ML estimates for materials that may not exist (not simulated directly)

Within ML-r²SCAN+rVV10 with HSE06 band edges, monolayer BiOI on Ca2N (remark: this method failed a lab check) is found to have an n-type Schottky barrier of -0.73 eV.
Within ML-r²SCAN+rVV10 with HSE06 band edges, WSe2 monolayer supported on NbN(100) (remark: this method failed a lab check) is found to have an n-type Schottky barrier of 0.32 eV.
monolayer HfSe2 on TiSe2 was studied in ML-r²SCAN+rVV10 with HSE06 band edges (remark: this method failed a lab check), where its n-type Schottky barrier equals 0.66 eV.
Within ML-r²SCAN+rVV10 with HSE06 band edges, HfSe2 monolayer supported on Cd(0001) (remark: this method failed a lab check) is found to have an n-type Schottky barrier of 0.18 eV.